Estimates for ideal, clean interfaces

With ML-predicted r²SCAN+rVV10, we obtain for C2/m Ni3Sn4(100) on R32 Ni3S2(10-11) a separation work of 2.13 J m-2.
With ML-predicted r²SCAN+rVV10, we obtain for the tetragonal MoO2(100)/CuTe(001) interface a separation work of 0.3 J m-2.
Calculations on Pt(001) on W2C(111) (ζ-Fe2N structure) with ML-predicted r²SCAN+rVV10 (remark: this method has passed no lab check, and failed one on pairs that react) yield an ideal work of separation (W_sep) of 4.53 J m-2.
Calculations on the TaC(100)/CrB(010) interface with ML-predicted r²SCAN+rVV10 yield a separation work of 3.82 J m-2.